Values estimated by a neural network (not calculations)

Task: estimate the ML-r2SCAN+rVV10 result for Ag(111) on V2C(110) (ζ-Fe2N structure) (remark: this method failed a lab check).
Answer: work of separation 2.5 J/m²

Q: What does ML-r2SCAN+rVV10 give for Cu(001) in contact with La2SiO5(100) (remark: this method failed a lab check)?
A: The work of separation is 1.0 J/m².

Q: What does ML-r2SCAN+rVV10 give for Ta(110) in contact with SrO(001) (remark: this method failed a lab check)?
A: The work of separation is 1.3 J/m².

Q: What does ML-r2SCAN+rVV10 give for Zn(0001) in contact with O-terminated PtCoO2(01−11) (remark: this method failed a lab check)?
A: The work of separation is 1.8 J/m².

Q: What does ML-r2SCAN+rVV10 give for Co(0001) in contact with LiGaO2(100) (remark: this method failed a lab check)?
A: The work of separation is 2.0 J/m².

Task: estimate the ML-r2SCAN+rVV10 result for Co(0001) in contact with graphite-structured C(0001) (remark: this method failed a lab check).
Answer: work of separation 0.5 J/m²

Q: What does ML-r2SCAN+rVV10 give for Au(111) in contact with Li2SiO3(100) (remark: this method failed a lab check)?
A: The work of separation is 0.5 J/m².

Task: estimate the ML-r2SCAN+rVV10 result for Y(0001) in contact with rutile-structured TiO2(110) (remark: this method failed a lab check).
Answer: work of separation 3.7 J/m²

Q: What does ML-r2SCAN+rVV10 give for Bi(0001) on SrO(001) (rock salt structure) (remark: this method failed a lab check)?
A: The work of separation is 0.4 J/m².

Q: What does ML-r2SCAN+rVV10 give for Ru(0001) in contact with CaMoO4(001) (remark: this method failed a lab check)?
A: The work of separation is 1.1 J/m².

Q: What does ML-r2SCAN+rVV10 give for Ir(001) on Pd2Si(0001) (Fe2P structure) (remark: this method failed a lab check)?
A: The work of separation is 4.1 J/m².

Q: What does ML-r2SCAN+rVV10 give for Ag(111) in contact with S-terminated Ti2SC(0001) (remark: this method failed a lab check)?
A: The work of separation is 1.5 J/m².

Task: estimate the ML-r2SCAN+rVV10 result for W(110) in contact with Li-terminated LiAlO2(101) (remark: this method failed a lab check).
Answer: work of separation 1.1 J/m²

Q: What does ML-r2SCAN+rVV10 give for Na(110) in contact with brookite-structured TiO2(001) (remark: this method failed a lab check)?
A: The work of separation is 1.2 J/m².

Q: What does ML-r2SCAN+rVV10 give for CuPd(110) in contact with SrMoO4(112) (remark: this method failed a lab check)?
A: The work of separation is 0.8 J/m².

Q: What does ML-r2SCAN+rVV10 give for Be(0001) in contact with PdCoO2(01−12) (remark: this method failed a lab check)?
A: The work of separation is 2.7 J/m².

Q: What does ML-r2SCAN+rVV10 give for Cr(110) in contact with NiGe(111) (remark: this method failed a lab check)?
A: The work of separation is 3.5 J/m².

Q: What does ML-r2SCAN+rVV10 give for Hf(0001) on SiO2(101) (α-cristobalite structure) (remark: this method failed a lab check)?
A: The work of separation is 0.6 J/m².

Task: estimate the ML-r2SCAN+rVV10 result for Cd(0001) in contact with baddeleyite-structured HfO2(001) (remark: this method failed a lab check).
Answer: work of separation 0.6 J/m²

Q: What does ML-r2SCAN+rVV10 give for Al(111) in contact with ZnO(11−20) (remark: this method failed a lab check)?
A: The work of separation is 1.5 J/m².

Task: estimate the ML-r2SCAN+rVV10 result for Mo(110) on LaPO4(010) (monazite structure) (remark: this method failed a lab check).
Answer: work of separation 0.9 J/m²

Task: estimate the ML-r2SCAN+rVV10 result for Au(001) in contact with SrVO3(110) (remark: this method failed a lab check).
Answer: work of separation 0.8 J/m²

Task: estimate the ML-r2SCAN+rVV10 result for Y(0001) on AlF3(01−12) (rhombohedral trifluoride structure) (remark: this method failed a lab check).
Answer: work of separation 1.5 J/m²

Q: What does ML-r2SCAN+rVV10 give for Ir(001) in contact with corundum-structured Ga2O3(01−12) (remark: this method failed a lab check)?
A: The work of separation is 2.1 J/m².

Task: estimate the ML-r2SCAN+rVV10 result for Li(110) in contact with Pt-terminated PtCoO2(0001) (remark: this method failed a lab check).
Answer: work of separation 4.4 J/m²

Q: What does ML-r2SCAN+rVV10 give for Al(111) in contact with B-terminated W2B(001) (remark: this method failed a lab check)?
A: The work of separation is 3.0 J/m².

Q: What does ML-r2SCAN+rVV10 give for TiN(001) in contact with GaN(10−10) (remark: this method failed a lab check)?
A: The work of separation is 1.3 J/m².

Q: What does ML-r2SCAN+rVV10 give for NiAl(110) on ZrSiO4(101) (zircon structure) (remark: this method failed a lab check)?
A: The work of separation is 1.3 J/m².

Task: estimate the ML-r2SCAN+rVV10 result for Sr(111) in contact with Ru-terminated RuSi(111) (remark: this method failed a lab check).
Answer: work of separation 2.3 J/m²

Task: estimate the ML-r2SCAN+rVV10 result for RuAl(110) on Si2N2O(110) (sinoite structure) (remark: this method failed a lab check).
Answer: work of separation 2.1 J/m²

Task: estimate the ML-r2SCAN+rVV10 result for La(111) in contact with Ti2N(111) (remark: this method failed a lab check).
Answer: work of separation 2.2 J/m²

Q: What does ML-r2SCAN+rVV10 give for Ag(001) on Al-ended Nb2AlC(0001) (211 MAX structure) (remark: this method failed a lab check)?
A: The work of separation is 2.7 J/m².